1. Ba2Zn3Cu4Ge4Ir (P-4m2): ML-r2SCAN meta-GGA Poisson ratio 0.325
2. Ca4YAu5 (P4/mmm): ML-r2SCAN meta-GGA Poisson ratio 0.326
3. AsMgInF6 (P4_2nm): ML-r2SCAN meta-GGA Poisson ratio 0.377
4. Cr3Mo(AsO4)6 (P1): ML-r2SCAN+U Poisson ratio 0.219
5. Sm2Y3In3C3N12 (C2/c): ML-r2SCAN meta-GGA Poisson ratio 0.330
6. CaMg3Ga2 (C2/m): ML-r2SCAN meta-GGA Poisson ratio 0.245
7. Ti4Nb5Rh (P4/mmm): ML-r2SCAN meta-GGA Poisson ratio 0.408
8. Hf8N (Fm-3m): ML-r2SCAN meta-GGA Poisson ratio 0.280
9. NaCd4As3 (R-3m): ML-r2SCAN meta-GGA Poisson ratio 0.279
10. Mg2Rh3In2 (R3m): ML-r2SCAN meta-GGA Poisson ratio 0.305
11. La3Ti2C6 (I4/mmm): ML-r2SCAN meta-GGA Poisson ratio 0.285
12. Ba(OH)2 (P21/c): ML-r2SCAN meta-GGA Poisson ratio 0.299
13. Na4PuMo4O16 (I4_1/a): ML-r2SCAN meta-GGA Poisson ratio 0.309
14. V2Fe27Sn4Ru3 (Cmmm): ML-r2SCAN meta-GGA Poisson ratio 0.323
15. GdScSi (I4/mmm): ML-r2SCAN meta-GGA Poisson ratio 0.218
16. CuTi2S4 (Fd-3m): ML-r2SCAN meta-GGA Poisson ratio 0.320